Mn3SeS2 in C2/c, temperature: 300 / ML-r²SCAN / mean lattice thermal conductivity with one isotope of each element at 300 K by the Boltzmann equation in r2SCAN 2.36 W/(m K)